Calculated results with some random noise added

monoclinic hafnium oxide, Lu_Hf-Si_Hf complex / approximate HSE (remark: the host may rearrange around Lu_Hf–Si_Hf(+1)) / ε(1+/0) − Ev: 0.44 eV